Q: What does ML-r2SCAN+rVV10 with HSE06 band edges give for orthorhombic YScO3 (110) covered by cubic Al (111) (remark: this method failed a lab check)?
A: The electron barrier is 2.19 eV.

Q: What does ML-r2SCAN+rVV10 give for C8H14S4 (space group P-1) (remark: without LO-TO splitting)?
A: The highest zone-center phonon is 3008 cm⁻¹.

Task: estimate the ML-PBEsol result for the (0001) surface of Re3CoO (space group P-3m1).
Answer: work function 5.99 eV

Q: What does an ML model of a dielectric-dependent hybrid + SOC give for the Sr0.5Pb0.5Hf0.25Ge0.75O3/YAl0.75In0.25O3 heterojunction (substrate: Sr0.5Pb0.5Hf0.25Ge0.75O3(001)) (remark: this method failed a lab check)?
A: The electron barrier from the first layer into the second is 2.49 eV.

Q: What does ML-HSE06 give for Na15Ge8O24F (space group Cm)?
A: The estimated band gap is 4.74 eV.

Q: What does ML-r2SCAN+rVV10 give for a LiAlP2Se6(0001) slab (space group P-31c)?
A: The surface energy is 0.12 J/m².

Q: What does ML-HSE06 give for CaBi3Fe3TiO12 (space group P1)?
A: The estimated band gap is 3.39 eV.

Q: What does ML-RPBE give for a Sr31TiV5FeTe4Mo15(0 0 1) slab (space group P1)?
A: The adsorption energy of OH by RPBE is -1.97 eV.

Q: What does an ML model of a dielectric-dependent hybrid + SOC give for the β-Al0.25In0.25Ga1.5O3/β-Al0.75Ga1.25O3 heterojunction (substrate: β-Al0.25Ga1.75O3(001)) (remark: this method failed a lab check)?
A: The hole barrier from the first layer into the second is 0.07 eV.

Q: What does ML-r²SCAN give for the (111) surface of Rb3CuSi4 (space group Pmmn)?
A: The surface energy is 0.32 J/m².

Q: What does ML-r²SCAN give for the (101) surface of AlTaO4 (space group P2/c) (from the bulk band edges)?
A: The ionization energy is 7.34 eV.

Q: What does ML-HSE06 give for InGa4Sb5 (space group I-4)?
A: The estimated band gap is 0.76 eV.